Estimates, from a fitted model

# ML-estimated bandgap [eV]; ML-estimated energy of formation [eV/atom]
SnS0.75O0.25 | 1.16 -0.72
H13Na6Ni2Sm | 2.30 -0.31
CsCuF6 | 2.27 -1.66
RbTaO0.02S2.98 | 1.06 -1.28
SiGe2 | 1.01 -0.04
Sn0.71Ca0.29S | 1.25 -1.02
Ba1.2Sr0.8YOsO6 | 1.34 -2.78
InTe3Al | 1.37 -0.55
GaAs0.92P0.08 | 1.48 -0.42
In0.3Ga0.7BrO | 3.64 -1.65
In8S3.35Te11.65 | 1.17 -0.39
La0.96Ce0.04P3O9 | 7.92 -2.86
Co9B10PbO25 | 3.42 -2.08
Tl2Sn0.2Si0.8S3 | 2.18 -0.61
Mn3P3Zn0.25Pb0.75O12 | 2.55 -2.34
SrGePb2O4 (P31, trigonal) | 2.84 -1.81
Al0.3In0.7Sb | 0.72 -0.18
MoS0.18O1.82 (P63/mmc, hexagonal) | 1.52 -1.97
Li3AlAs2 | 1.87 -0.78
HgRb2SiSe4 | 2.36 -0.92
Ca2CuPtO6 | 1.30 -1.80
ordered Ga0.75In0.25Sb | 0.51 -0.19
Bi1.22Sc0.78O3 | 3.17 -2.26
Tm6Zn3AgPS15 | 2.44 -1.61
NaSb0.25Y0.75Se2 | 2.00 -1.57
BaSnAsS5 | 2.31 -0.93
Mg1.2Co0.8SeO4 | 3.85 -1.82
BaAg2GeSe3O | 1.75 -1.03
Na2CdSn2S6 | 2.61 -0.80
Bi2Se4Sn | 0.38 -0.38
Cmc21 BaZn2S3 | 3.40 -1.50
Na0.99Li0.01FeAs | 0.43 -0.40